# Predictions of a model fitted to DFT

Compound  Space group  Method  Second-order elastic constant C<sub>12</sub> [GPa]
In<sub>2</sub>Ir<sub>2</sub>MgSr  No. 164  ML-r2SCAN meta-GGA  76